Machine-learning estimates, not calculations

Mo(110) [Im-3m] grown on CaI$_2$(0001) [P-3m1] by ML-predicted r2SCAN+rVV10 (remark: this method failed a lab check: work of separation) -> work of separation 0.33 J/m2
AgBr(110) [Fm-3m] grown on NaBr(110) [Fm-3m] by ML-predicted r2SCAN+rVV10 -> work of separation 0.81 J/m2
Mo(111) [Im-3m] grown on TiB$_2$(0001) [P6/mmm] by ML-predicted r2SCAN+rVV10 -> work of separation 4.86 J/m2
Fm-3m Na2S(111) on C2/m BaBiO3(001) by ML-predicted r2SCAN+rVV10 -> work of separation 0.72 J/m2
HfC(100) [Fm-3m] grown on AlP(110) [F-43m] by ML-predicted r2SCAN+rVV10 (remark: this method failed a lab check: work of separation) -> work of separation 1.44 J/m2
Fd-3m Ge(110) on Pnnm FeSe2(010) by ML-predicted r2SCAN+rVV10 -> work of separation 1.19 J/m2
CuPd(110) on LaPO$_4$(001) by ML-predicted r2SCAN+rVV10 (remark: this method failed a lab check: a work of adhesion's change between two substrates) -> work of separation 0.89 J/m2
BiF$_3$(101) [Pnma] grown on Li$_3$P(0001) [P6$_3$/mmc] by ML-predicted r2SCAN+rVV10 -> work of separation 1.42 J/m2
Ta$_2$Se(001) [P4/nmm] grown on MgTe$_2$(100) [Pa-3] by ML-predicted r2SCAN+rVV10 (remark: this method failed a lab check: work of separation) -> work of separation 0.3 J/m2
ScAlO$_3$(110) [Pnma] grown on ZnGeO$_3$(0001) [R-3] by ML-predicted r2SCAN+rVV10 -> work of separation 1.59 J/m2
Pnnm PtGe2(010) on Pnnm Ti2Se(010) by ML-predicted r2SCAN+rVV10 -> work of separation 2.26 J/m2
Tc(0001) [P6$_3$/mmc] grown on Cu$_3$TaSe$_4$(110) [P-43m] by ML-predicted r2SCAN+rVV10 (remark: this method failed a lab check: work of separation) -> work of separation 1.44 J/m2
Hf(10-11) [P6$_3$/mmc] grown on Cu$_3$Sn(100) [Pmmn] by ML-predicted r2SCAN+rVV10 -> work of separation 3.32 J/m2
NdPdBi(100) [F-43m] grown on MgWO$_4$(010) [P2/c] by ML-predicted r2SCAN+rVV10 -> work of separation 0.99 J/m2
Ag(100) [Fm-3m] grown on Ti$_3$AlN(110) [Pm-3m] by ML-predicted r2SCAN+rVV10 -> work of separation 3.11 J/m2
Pmc21 ScAlN2(010) [wurtzite (10-10)] on P213 OsSi(100) by ML-predicted r2SCAN+rVV10 -> work of separation 2.59 J/m2